{"compound": "amorphous Hf72Al14Y8Zr6 oxide", "method": "ML-r2SCAN+rVV10", "remark": "a learned potential made the glass", "formation energy per atom (E_form) [eV/atom]": -3.68}
{"compound": "Cu2ScGdO2S2", "space_group": "P4mm", "method": "ML-r2SCAN", "hole eff. mass [m₀]": 1.19}